ML estimates for real and hypothetical materials (not first-principles results).

Crystal & Theory & Remark & Zero-frequency dielectric constant \\
\hline
amorphous 61.1TiO$_{2}$·26.4Nb$_{2}$O$_{5}$·12.5La$_{2}$O$_{3}$ & ML-r2SCAN meta-GGA & a learned potential made the glass & 27.1 \\
amorphous 53.5ZrO$_{2}$·16.3In$_{2}$O$_{3}$·30.2SnO$_{2}$ & ML-r2SCAN meta-GGA & a learned potential made the glass & 18.5 \\
amorphous Ge$_{21}$Te$_{26}$Se$_{53}$ & ML-r2SCAN meta-GGA & a learned potential made the glass & 12.2 \\
amorphous Al$_{0.64}$Sc$_{0.31}$B$_{0.05}$O$_{1.206}$N$_{0.196}$ & ML-r2SCAN meta-GGA & a learned potential made the glass & 11.9 \\
amorphous 55ZrO$_{2}$·45WO$_{3}$ & ML-r2SCAN meta-GGA & a learned potential made the glass & 15.3 \\
amorphous 57.6SiO$_{2}$·25.1CaO·12.6TiO$_{2}$·4.7Al$_{2}$O$_{3}$ & ML-r2SCAN meta-GGA & a learned potential made the glass & 7.6 \\
amorphous Ta$_{9}$Ge$_{13}$Se$_{78}$ & ML-r2SCAN meta-GGA & a learned potential made the glass & 9.4 \\
amorphous Ge$_{25}$As$_{39}$Se$_{36}$ & ML-r2SCAN meta-GGA & a learned potential made the glass & 13.0 \\
amorphous 56.2La$_{2}$O$_{3}$·43.8BaO & ML-r2SCAN meta-GGA & a learned potential made the glass & 22.5 \\
amorphous 43.1TiO$_{2}$·37.1WO$_{3}$·12.6K$_{2}$O·7.2P$_{2}$O$_{5}$ & ML-r2SCAN meta-GGA & a learned potential made the glass & 11.9 \\
amorphous Al$_{34}$Ga$_{7}$Se$_{59}$ & ML-r2SCAN meta-GGA & a learned potential made the glass & 9.7 \\
amorphous In$_{6}$Ge$_{15}$Te$_{15}$Se$_{64}$ & ML-r2SCAN meta-GGA & a learned potential made the glass & 12.6 \\